Estimates from a network trained on simulations for materials that may not exist (not calculations).

We ran ML-r2SCAN on Zr5Si3B in P63/mcm and found that its absorption cross section per unit volume of a small sphere in water from 700 to 1350 nm is 5.57 μm²/μm³. We ran ML-r2SCAN on In3Sn3Au2 in P-3m1 and found that its absorption cross section per unit volume of a small sphere in water from 700 to 1350 nm is 1.90 μm²/μm³. When Y5Mg7V4In2 in P4/mmm is calculated with ML-r2SCAN, the absorption cross section per unit volume of a small sphere in water from 700 to 1350 nm is 5.35 μm²/μm³. We ran ML-r2SCAN on LaMg2Pt2 in P4/mbm and found that its absorption cross section per unit volume of a small sphere in water from 700 to 1350 nm is 5.49 μm²/μm³. When Ca3Sn12Ga in P4/mmm is calculated with ML-r2SCAN, the absorption cross section per unit volume of a small sphere in water from 700 to 1350 nm is 1.46 μm²/μm³. When PrBeGa in P63mc is calculated with ML-r2SCAN, the absorption cross section per unit volume of a small sphere in water from 700 to 1350 nm is 5.59 μm²/μm³. We ran ML-r2SCAN on Hf2NiAg2 in P4/mbm and found that its absorption cross section per unit volume of a small sphere in water from 700 to 1350 nm is 6.05 μm²/μm³. We ran ML-r2SCAN on Hf3WPt2Zn2Fe in Amm2 and found that its absorption cross section per unit volume of a small sphere in water from 700 to 1350 nm is 4.63 μm²/μm³. When Sr3Mg2Si8Os7Ru in Cm is calculated with ML-r2SCAN, the absorption cross section per unit volume of a small sphere in water from 700 to 1350 nm is 6.85 μm²/μm³. We ran ML-r2SCAN on Ru2Sr3Pd4 in C2/m and found that its absorption cross section per unit volume of a small sphere in water from 700 to 1350 nm is 5.28 μm²/μm³. We ran ML-r2SCAN+rVV10 on Cu4Ge3Bi11Pd2 in Pm and found that its absorption cross section per unit volume of a small sphere in water from 700 to 1350 nm is 2.80 μm²/μm³. When Ga7Sn3 in P-1 is calculated with ML-r2SCAN, the absorption cross section per unit volume of a small sphere in water from 700 to 1350 nm is 1.96 μm²/μm³.